AgMg(110)/WO3(001) (monoclinic tungsten trioxide type) by ML-r2SCAN+rVV10 with HSE06 band edges → electron Schottky barrier 0.10 eV